## LaCuAl5 in P4/mmm
ML-DFT (r2SCAN) results
ħω_p (intraband, unscreened): 5.3 eV